Estimated by a model fitted to DFT

At the ML-HSE06 level, a nearest-neighbor pair of Zn in place of one Si atom and O replacing a N atom in beta-Si3N4 shows a pair binding energy at total charge 0 of 1.57 eV. At the estimated HSE06 level, a single La atom replacing Si paired with substitutional Ca on the C site at nearest-neighbour distance in 4H-SiC shows a binding energy with pair and constituents neutral of 2.43 eV. At the estimated HSE06 level, the Ba_Sc-Sr_Sc pair in cubic Sc2O3 shows a binding energy for Ba_Sc(+1) + Sr_Sc(0) → Ba_Sc–Sr_Sc(+1) of 0.53 eV. At the ML-HSE06 level, a nearest-neighbor pair of an antimony interstitial and interstitial iron in zinc-blende GaSb shows a neutral complex dissociation energy of 0.48 eV. At the ML-estimated HSE06 level, a vacant In site as a nearest neighbour of Ta at a site normally held by In in zinc-blende InP shows a neutral binding energy of 2.37 eV. At the surrogate HSE06 level, the P-on-Hf substitution in the first coordination shell of substitutional Y on the Hf site in polar orthorhombic HfO2 (space group Pca21) shows a binding energy associated with P_Hf(+1) + Y_Hf(+1) → P_Hf–Y_Hf(+2) of 0.62 eV. According to ML-estimated HSE06, a single S atom replacing O and the La_Cu substitutional defect side by side in Cu2O (space group Pn-3m) has a binding energy (positive if they attract) (La_Cu(0) + S_O(0) → La_Cu–S_O(0)) of 0.11 eV. At the ML-estimated HSE06 level, the nearest-neighbour pair of the F interstitial and interstitial Co in wurtzite GaN shows a binding energy associated with Co_i(+1) + F_i(-1) → Co_i–F_i(0) of 0.9 eV.